Sn2Sc2Na2Ge2S7O3 (P-1) by ML-r2SCAN meta-GGA => average electron effective mass 0.91 m₀
HfAg2Fr2S4 (P-4) by ML-r2SCAN+rVV10 => average electron effective mass 0.37 m₀
BaTeS3 (Pbca) by ML-r2SCAN+rVV10 => average electron effective mass 1.01 m₀
AuNaCs2Br2Cl4 (I4/mmm) by ML-r2SCAN+rVV10 => average electron effective mass 0.82 m₀
Cs2RbVTe3Se (Pmn21) by ML-r2SCAN+rVV10 => average electron effective mass 2.57 m₀
Cr2Sb2O11 (C222) by ML-r2SCAN+rVV10 => average electron effective mass 3.5 m₀
Tl2Pu2O7 (C2/m) by ML-r2SCAN meta-GGA => average electron effective mass 4.4 m₀
InCd2CuSe4 (Pmc21) by ML-HSE06 with spin-orbit coupling where it matters, over all directions => average electron effective mass 0.088 m₀